Machine-learning estimates, not calculations

According to ML-r2SCAN+rVV10, cubic Cu3TaS4(110) with a rhombohedral RbDyO2(10-14) overlayer has a W_sep of 0.98 J/m².

According to ML-r2SCAN+rVV10, cubic PbTiO3(110) with a L10 MnPt(110) overlayer (remark: this method failed a lab check: work of separation) has a W_sep of 1.71 J/m².